Estimated by a model fitted to DFT

When the N_i defect paired with the Cl-on-O substitution at nearest-neighbour distance in periclase (MgO) is calculated with ML-HSE06, the E_B (neutral) is 3.9 eV.
We ran ML-estimated HSE06 on Al at a site normally held by C and Au at a site normally held by C on neighbouring sites in diamond and found that its defect-pair binding energy for Al_C(-1) + Au_C(0) → Al_C–Au_C(-1) is 2.65 eV.
When B on Si's site next to interstitial Cu in 4H-SiC is calculated with ML-estimated HSE06, the binding energy (positive if they attract) (Fermi level at the conduction band's bottom) is 0.54 eV.
We ran ML-HSE06 on N in interstitial configuration, q = 0 in BAs (F-43m) (zinc-blende) and found that its migration barrier is 1.73 eV.
When the nearest-neighbour configuration of the Be_Ga substitutional defect and the As-on-Ga substitution in zinc-blende GaP is calculated with ML-estimated HSE06 (remark: shallow levels aren't counted), the thermodynamic charge transition level (+1/0) from the valence band is 1.12 eV.
When the Li_Al-Cl_i pair in wurtzite AlN (P63mc) is calculated with surrogate HSE06 (remark: shallow levels aren't counted), the -2/-3 level relative to the VBM is 4.61 eV.
We ran surrogate HSE06 on Be on Si's site next to Zn on Si's site in HfSiO4 (I41/amd) and found that its binding energy (positive if they attract) (Be_Si(-2) + Zn_Si(-1) → Be_Si–Zn_Si(-3)) is -0.11 eV.
When the B_Al-Ta_Al pair in rhombohedral LaAlO3 (R-3c) is calculated with surrogate HSE06, the binding energy (positive if they attract) (B_Al(0) + Ta_Al(+2) → B_Al–Ta_Al(+2)) is 0.29 eV.
When migration of interstitial Ge in ZrO2 (P42/nmc) (tetragonal, charge +2) is calculated with ML-predicted HSE06, the migration barrier is 1.75 eV.
When a complex of a Ba_W substitution and Mo on the W site in tungstenite (WS2) (P63/mmc) is calculated with estimated HSE06, the fixed-charge binding energy for Ba_W(-2) + Mo_W(0) → Ba_W–Mo_W(-2) is -0.12 eV.
When Ga at a Hf site next to a S atom occupying an O site in HfZrO4 (Pc) (an ordered alloy) is calculated with ML-estimated HSE06 (remark: shallow levels aren't counted), the position of the +1/-1 level above the VBM is 2.34 eV.
We ran ML-HSE06 on an interstitial F atom and the Cd_Ga substitutional defect side by side in beta-Ga2O3 (C2/m) and found that its binding energy of the pair in charge state -2 is -0.07 eV.
We ran estimated HSE06 on a nearest-neighbor pair of a Cr atom at an interstitial site and Se at an O site in α-quartz SiO2 and found that its binding energy (positive if they attract) (Se_O(0) + Cr_i(+1) → Se_O–Cr_i(+1)) is 0.36 eV.
We ran estimated HSE06 on the Cl_i-H_i pair in α-Al2O3 and found that its energy gain upon Cl_i(+2) + H_i(+1) → Cl_i–H_i(+3) is -0.2 eV.
When Ca migration by the interstitial mechanism in Y3Al5O12 (Ia-3d) (garnet, charge +2) is calculated with ML-r2SCAN, the hopping barrier for long-range diffusion is 0.88 eV.
When B in interstitial configuration in the -1 charge state in GaSb (zinc-blende) is calculated with ML-estimated r2SCAN, the migration energy is 0.72 eV.
We ran ML-HSE06 on substitutional Br on the O sublattice paired with interstitial N in bromellite (BeO) and found that its binding energy with pair and constituents neutral is 5.68 eV.
We ran surrogate HSE06 on Y in place of one Ca atom paired with a C_i interstitial in fluorite CaF2 and found that its defect-pair binding energy for Y_Ca(+1) + C_i(+2) → Y_Ca–C_i(+3) is -0.68 eV.
We ran surrogate r2SCAN on P atom at an interstitial site in the -1 charge state in GeO2 (rutile) and found that its rate-limiting migration barrier is 1.56 eV.
We ran ML-predicted HSE06 on a complex of Al on the Ga site and O on the As site in zinc-blende GaAs and found that its binding energy (positive if they attract) (between neutral defects) is 0.45 eV.
When the Ga_Si-Y_Si complex in diamond cubic Si (Fd-3m) is calculated with surrogate HSE06, the complex binding energy for total charge -1 is 0.49 eV.
We ran ML-HSE06 on the 1NN complex of interstitial H with the Ga_Y substitutional defect in cubic Y2O3 (Ia-3) (remark: shallow levels aren't counted) and found that its +1/-1 charge-state transition energy above the VBM is 3.58 eV.
When the Zn_Ge-Cr_i complex in germanium is calculated with estimated HSE06, the binding energy, neutral complex from neutral partners is 2.3 eV.
We ran surrogate HSE06 on Mg on Zn's site next to W on Ga's site in InGaZnO4 (P2/m) (an ordered alloy) and found that its fixed-charge binding energy for Mg_Zn(0) + W_Ga(+3) → Mg_Zn–W_Ga(+3) is 0 eV.
When an Al atom occupying a Zn site paired with F in place of one S atom in zinc-blende ZnS is calculated with estimated HSE06 (remark: shallow levels aren't counted), the depth of the +2/0 level below the CBM is 1.27 eV.
We ran ML-HSE06 on the B_Hf-In_Hf pair in monoclinic HfO2 and found that its energy gain upon B_Hf(-3) + In_Hf(-1) → B_Hf–In_Hf(-4) is -0.24 eV.
When S on O's site next to interstitial Cr in bixbyite In2O3 (Ia-3) is calculated with ML-estimated HSE06 (remark: shallow levels aren't counted), the +3/+2 level, VBM-referenced is 1.28 eV.
When Fe interstitial in charge state +3 in InGaAs2 (P-4m2) (ordered zinc-blende) is calculated with ML-predicted r2SCAN, the migration barrier is 0.79 eV.
We ran ML-HSE06 on Be in place of one Ge atom beside Au on the Si site in SiGe, ordered as zinc blende (the real alloy is random) and found that its binding energy at E_F = the valence band's top is 0.84 eV.
When a H_i interstitial next to an O interstitial in α-GaN is calculated with ML-HSE06, the binding energy (positive if they attract) (between neutral defects) is 1.61 eV.
When interstitial Mo atoms, q = +2 in bixbyite Sc2O3 is calculated with estimated r2SCAN, the migration barrier is 2.13 eV.
When a complex of substitutional carbon on the sulfur sublattice and a Fe_i interstitial in bulk 2H-MoS2 is calculated with ML-estimated HSE06, the binding energy of the +1 complex is 1.54 eV.